Estimates, from a fitted model

Table. ML-estimated second-order elastic constant C44 [gigapascals].
Rb0.1Cs0.9Cl, 7.4
GaAsSe4, 21
Nb0.42Mo0.58, 71
Te0.9W0.1O2 (No. 92), 27
TaAl2, 90
Pd0.98Au0.02, 75
Mg0.1Cd1.9Ge, 25
CdCs0.25F3K0.75, 19
CaZnC2O6, 39
SrPBr2Cl5, 8
Na3SbF8, 17
SeCl6, 4.7
Sr0.05Cu0.95O0.95, 33
LaAl6HoFe6, 66
Co0.57Fe0.38O, 58
CaPd, 28
HoNi2Ge2C, 60
K2SCl6, 10
Cu0.1Au0.9, 46
Sn0.97Mn0.03O2, 100
Cs0.1Rb0.9CaF3 (No. 221), 21
HfNi12, 110
Nd0.6Dy0.4, 19
Li0.8Ag0.2Br, 10